# Predictions of a model fitted to DFT for real and hypothetical materials (not calculations)

crystal	symmetry	system	method	E_sol relative to the pure solute element [eV]
Ta	Im-3m	vanadium dissolved at low concentration	ML-r2SCAN	0.3